Surrogate-model predictions

[ML-HSE06] β-silicon nitride, Be(i)-Sn(Si) associate: pair binding energy (Sn(Si)^{0} + Be(i)^{2+} ⇌ (Sn(Si)-Be(i))^{2+}, positive if bound) = 0.2 eV
[ML-predicted HSE06] HfO2 [Pca21], In on Hf's site next to interstitial F: pair binding energy (Fermi level at the host's own trapped hole's level, positive if bound) = 0.81 eV
[estimated r2SCAN] zinc-blende boron nitride [F-43m], bromine diffusing interstitially, q=+1: migration barrier = 2.58 eV
[estimated HSE06] alpha-alumina [R-3c], Ga(Al)-Ag(Al) associate: pair binding energy (neutral pair from neutral constituents, positive if bound) = 0.12 eV
[ML-predicted r2SCAN] bixbyite indium oxide [Ia-3], aluminum diffusing interstitially, q=+1: migration barrier = 1.55 eV
[estimated HSE06] anatase TiO2 [I41/amd], Ge on Ti's site next to La on Ti's site (remark: shallow levels aren't counted): transition level ε(+/0) measured from the VBM = 0.96 eV
[surrogate HSE06] diamond cubic silicon, Si(i)-Li(i) associate (remark: shallow levels aren't counted): transition level ε(3+/+) measured from the VBM = 0.13 eV
[surrogate HSE06] C (carbon) [Fd-3m], Li(i)-O(C) associate (remark: shallow levels aren't counted): transition level ε(2+/+) measured from the VBM = 0.21 eV
[ML-predicted HSE06] wurtzite gallium nitride [P63mc], P(N)-Mo(Ga) associate: pair binding energy (neutral pair from neutral constituents, positive if bound) = 0.45 eV
[ML-estimated HSE06] InGaZnO4 [P2/m], Fe on Ga's site next to a vacancy of In, an ordered alloy (remark: shallow levels aren't counted): transition level ε(0/2-) measured from the VBM = 1.38 eV
[estimated HSE06] bixbyite yttrium oxide, O(i)-Na(Y) associate: pair binding energy (E_F at midgap, positive if bound) = -1.1 eV
[ML-estimated HSE06] sinoite (disilicon dinitride oxide), V(N)-Se(N) associate: pair binding energy (Se(N)^{-} + V(N)^{-} ⇌ (Se(N)-V(N))^{2-}, positive if bound) = 0.74 eV
[surrogate HSE06] 4H-silicon carbide, Te(C)-Cl(C) associate (remark: shallow levels aren't counted): transition level ε(0/-) measured down from the CBM = 0.28 eV
[surrogate HSE06] zinc-blende SiGe [F-43m], interstitial Cu next to interstitial Cu, an ordered alloy (remark: shallow levels aren't counted): transition level ε(2+/0) measured from the VBM = 0.51 eV
[estimated HSE06] alpha-quartz SiO2 [P3221], Y on Si's site next to interstitial Cu: pair binding energy (neutral pair from neutral constituents, positive if bound) = 6.18 eV
[ML-estimated HSE06] 2H-WS2 [P63/mmc], Sn on W's site next to interstitial O: pair binding energy (Sn(W)^{-} + O(i)^{0} ⇌ (Sn(W)-O(i))^{-}, positive if bound) = 0.1 eV
[estimated HSE06] HfZrO4 (HZO) [Pc], Mg(Hf)-B(Hf) associate, atomically ordered alloy: pair binding energy (neutral pair from neutral constituents, positive if bound) = 1.63 eV
[ML-HSE06] sphalerite (zinc sulfide), V(S)-Se(S) associate: pair binding energy (Se(S)^{0} + V(S)^{2+} ⇌ (Se(S)-V(S))^{2+}, positive if bound) = 0.07 eV
[ML-estimated HSE06] tetragonal strontium titanate, N(O)-Be(Ti) associate (remark: shallow levels aren't counted): transition level ε(0/3-) measured from the VBM = 1.93 eV
[estimated HSE06] hexagonal lanthanum oxide, Li(i)-Cl(i) associate (remark: shallow levels aren't counted): transition level ε(2+/+) measured from the VBM = 2.43 eV
[surrogate HSE06] Cu2O [Pn-3m], F on O's site next to F on O's site: pair binding energy (neutral pair from neutral constituents, positive if bound) = 0.51 eV
[estimated HSE06] wurtzite aluminum nitride, Li(i)-Mn(Al) associate (remark: shallow levels aren't counted): transition level ε(+/0) measured from the VBM = 1.65 eV
[ML-predicted HSE06] cubic scandium oxide [Ia-3], Zr(Sc)-Cl(O) associate (remark: shallow levels aren't counted): transition level ε(4+/2+) measured from the VBM = 0.05 eV
[surrogate HSE06] zinc-blende GaP [F-43m], Cl on P's site next to Re on Ga's site (remark: shallow levels aren't counted): transition level ε(0/-) measured from the VBM = 1.97 eV
[estimated HSE06] WSe2 [P63/mmc], vanadium migration by the interstitial mechanism, bulk 2H, charge +3: migration barrier = 1.43 eV
[ML-r2SCAN] C54 titanium disilicide [Fddd], oxygen–vacancy pair moving on the titanium sublattice: migration barrier = 4 eV
[ML-estimated HSE06] tetragonal zirconia [P42/nmc], sodium diffusing interstitially, q=+1: migration barrier = 1.99 eV
[estimated HSE06] wurtzite zinc oxide, H(i)-Zr(Zn) associate: pair binding energy (Zr(Zn)^{2+} + H(i)^{+} + 2 e⁻ ⇌ (Zr(Zn)-H(i))^{+}, positive if bound) = -0.37 eV
[surrogate HSE06] MgO (magnesium oxide) [Fm-3m], V(O)-As(Mg) associate: pair binding energy (As(Mg)^{3+} + V(O)^{2+} ⇌ (As(Mg)-V(O))^{5+}, positive if bound) = -2.13 eV
[ML-estimated HSE06] diamond-cubic Ge [Fd-3m], interstitial K next to interstitial Na: pair binding energy (E_F at midgap, positive if bound) = -0.16 eV
[ML-predicted HSE06] CuAu-I ordered InGaAs2 [P-4m2], Nb(In)-Ca(Ga) associate, atomically ordered alloy: pair binding energy (Ca(Ga)^{-} + Nb(In)^{0} ⇌ (Ca(Ga)-Nb(In))^{-}, positive if bound) = 0.11 eV
[estimated HSE06] zinc-blende InP [F-43m], Mo on In's site next to P on In's site: pair binding energy (neutral pair from neutral constituents, positive if bound) = 0.59 eV